Estimates, from a fitted model

Columns: ML-estimated formation enthalpy [eV/atom]; ML-estimated total thermal conductivity [W m⁻¹ K⁻¹]; ML-estimated Debye temperature [K]; ML-estimated volume per atom [Å³ per atom]; ML-estimated bulk modulus K [GPa]
CsScO2: -2.98, 2.36, 310, 18.71, 68
Rb6V6PbO19: -2.35, 1.28, 250, 17.58, 31.5
Li2BaF4: -3.65, 2.36, 380, 12.71, 56
BiCr6IO12Se: -1.92, 2.55, 440, 12.39, 133
FeTeO4: -1.39, 5.00, 430, 11.92, 111
Sn5Ir3: -0.34, 15.4, 220, 20.3, 139
AlGe: -0.05, 10.3, 350, 20.3, 69
AsRhO4: -1.19, 12.2, 450, 11.08, 126
Pnma BeGa2O4: -2.52, 12.0, 680, 9.19, 211
copper(II) iodide: -0.23, 1.48, 130, 32.1, 17.6
Li5HfMg3N5: -1.02, 4.26, 650, 10.33, 100
EuMnCr2FeO7: -2.42, 4.06, 490, 10.81, 170
P212121 Cs2RbF3: -2.88, 0.66, 180, 25.4, 25.1
Y2.93As0.07Mn5O12: -2.80, 3.29, 530, 11.51, 157
SnZn2: -0.01, 51, 250, 20.9, 57
KIO2: -1.08, 1.51, 190, 20.7, 25.1
Sb3Te4: -0.12, 2.75, 160, 32.0, 36.1
Y3Sn2: -0.79, 1.97, 270, 28.0, 64
K4Cd3Te4S: -0.94, 0.65, 160, 34.1, 22.0
TmYO3: -3.94, 4.09, 450, 14.08, 155
CeMnO4: -2.88, 5.2, 470, 11.86, 171
thulium(III) bromide (C2/m): -2.17, 1.30, 140, 33.7, 17.0
thallium(III) bromide: -0.58, 0.433, 100, 33.8, 12.7
Sr(BrO3)2: -0.82, 1.63, 260, 16.37, 31.9